Surrogate-model predictions for possibly hypothetical materials:

amorphous Fe82Y18 oxide was studied in ML-r2SCAN meta-GGA (remark: a learned potential made the glass), where its total dielectric constant (electronic + ionic) equals 16.2.
Ge₅₀Sb₁₂Te₃₈ glass was studied in ML-r2SCAN meta-GGA (remark: a learned potential made the glass), where its total dielectric constant (electronic + ionic) equals 31.5.
amorphous Sr87Mg13 oxide was studied in ML-r2SCAN meta-GGA (remark: a learned potential made the glass), where its total dielectric constant (electronic + ionic) equals 13.6.
82.9SiO₂·10.5Al₂O₃·6.6MgO glass was studied in ML-r2SCAN meta-GGA (remark: a learned potential made the glass), where its total dielectric constant (electronic + ionic) equals 4.59.
Within ML-r2SCAN meta-GGA, 83.5La₂O₃·10.7Al₂O₃·5.8HfO₂ glass (remark: a learned potential made the glass) is found to have a total dielectric constant (electronic + ionic) of 25.1.
amorphous In43Ga33Mg18Si6 oxide was studied in ML-r2SCAN meta-GGA (remark: a learned potential made the glass), where its total dielectric constant (electronic + ionic) equals 12.9.
Si₀.₅₆La₀.₂Zr₀.₁₃Ca₀.₁₁O₁.₁₃₁N₀.₄₄ glass was studied in ML-r2SCAN meta-GGA (remark: a learned potential made the glass), where its total dielectric constant (electronic + ionic) equals 13.0.
87SiO₂·13La₂O₃ glass was studied in ML-r2SCAN meta-GGA (remark: a learned potential made the glass), where its total dielectric constant (electronic + ionic) equals 7.7.
27.3B₂O₃·43.8SiO₂·15.6K₂O·13.3Al₂O₃ glass was studied in ML-r2SCAN meta-GGA (remark: a learned potential made the glass), where its total dielectric constant (electronic + ionic) equals 5.14.
amorphous Si56Bi25Al19 oxide was studied in ML-r2SCAN meta-GGA (remark: a learned potential made the glass), where its total dielectric constant (electronic + ionic) equals 7.8.
Within ML-r2SCAN meta-GGA, Zr₀.₅₄Te₀.₃₅La₀.₁₁O₁.₂₂₈N₀.₄₇₈ glass (remark: a learned potential made the glass) is found to have a total dielectric constant (electronic + ionic) of 23.7.
Si₀.₅₅Hf₀.₄₅O₁.₄₅₅N₀.₃₆₄ glass was studied in ML-r2SCAN meta-GGA (remark: a learned potential made the glass), where its total dielectric constant (electronic + ionic) equals 10.4.
Within ML-r2SCAN meta-GGA, Bi₁₉Sb₁₁Se₇₀ glass (remark: a learned potential made the glass) is found to have a total dielectric constant (electronic + ionic) of 23.6.
Within ML-r2SCAN meta-GGA, La₄₃Se₂₇S₃₀ glass (remark: a learned potential made the glass) is found to have a total dielectric constant (electronic + ionic) of 22.4.
Within ML-r2SCAN meta-GGA, amorphous Co92Hf8 oxide (remark: a learned potential made the glass) is found to have a total dielectric constant (electronic + ionic) of 14.3.
Ge₂₃Se₆₈S₉ glass was studied in ML-r2SCAN meta-GGA (remark: a learned potential made the glass), where its total dielectric constant (electronic + ionic) equals 7.28.
Ge₀.₉₁Si₀.₀₉O₀.₈₉₈N₀.₇₃₅ glass was studied in ML-r2SCAN meta-GGA (remark: a learned potential made the glass), where its total dielectric constant (electronic + ionic) equals 9.1.
62SiO₂·38CaO glass was studied in ML-r2SCAN meta-GGA (remark: a learned potential made the glass), where its total dielectric constant (electronic + ionic) equals 7.41.
72.6ZrO₂·15.9Ta₂O₅·11.5Ga₂O₃ glass was studied in ML-r2SCAN meta-GGA (remark: a learned potential made the glass), where its total dielectric constant (electronic + ionic) equals 20.3.
Within ML-r2SCAN meta-GGA, Al₉As₃₁Sb₆₀ glass (remark: a learned potential made the glass) is found to have a total dielectric constant (electronic + ionic) of 31.1.
Within ML-r2SCAN meta-GGA, B₀.₃₈Si₀.₃₂Al₀.₃O₁.₂₂₈N₀.₂₈₈ glass (remark: a learned potential made the glass) is found to have a total dielectric constant (electronic + ionic) of 5.37.
Within ML-r2SCAN meta-GGA, amorphous Te27Al15Se58 (remark: a learned potential made the glass) is found to have a total dielectric constant (electronic + ionic) of 17.7.
Within ML-r2SCAN meta-GGA, amorphous Ta73Ge18Ba9 oxide (remark: a learned potential made the glass) is found to have a total dielectric constant (electronic + ionic) of 15.8.
Within ML-r2SCAN meta-GGA, 29.9La₂O₃·57.1PbO·13ZrO₂ glass (remark: a learned potential made the glass) is found to have a total dielectric constant (electronic + ionic) of 21.8.